Q: What does ML-r²SCAN give for GdY17Ga6O36 in P1 (remark: without LO-TO splitting)?
A: The highest Γ-point phonon frequency is 665 cm⁻¹.

Q: What does ML-r²SCAN+rVV10 give for C13H20BrNO4 in #2?
A: The predicted energy gap is 3.66 eV.

Task: estimate the ML-r²SCAN result for the (111) surface plane of LiMgGa2 in #123.
Answer: surface energy γ 0.68 J m-2

Task: estimate the ML-r²SCANh result for K3NiH4Br in P4/nmm.
Answer: high-frequency dielectric constant ε∞ 2.75

Task: estimate the ML-r²SCAN result for the 4H-SiC(000-1)–V3Pd interface.
Answer: interface energy per unit area 1.43 J m-2

Task: estimate the ML model of the study of adsorption in HSE06 (starting from r²SCAN's structures) result for the (100) surface of Ga4AsP3 in P-43m.
Answer: ΔE_H* (HSE06) 0.11 eV

Task: estimate the ML-r²SCAN result for Y5InSi2 in #140.
Answer: bulk elastic modulus 64 GPa

Q: What does ML-r²SCAN give for Rb2TaF7 in #1?
A: The bulk elastic modulus is 20.1 GPa.

Task: estimate the ML-r²SCAN result for La3Y13O24 in #1.
Answer: static k value 14.0

Q: What does ML-r²SCAN give for AgBTe2 in #122 (temperature: 300)?
A: The Tr(κL)/3 of the isotopically pure material at 300 K (BTE, r2SCAN functional) is 1.56 W/(m K).

Task: estimate the ML-r²SCAN result for v_O× in PbScIn5Hf(LaO3)8 in #146 (O-rich).
Answer: formation enthalpy 4.56 eV

Task: estimate the ML model of a dielectric-dependent hybrid + spin-orbit coupling result for the junction between KTaO3 and LaScO3, strained to SrTiO3 (001) (remark: this method failed a lab check).
Answer: valence-band edge of KTaO3 above that of LaScO3 -0.29 eV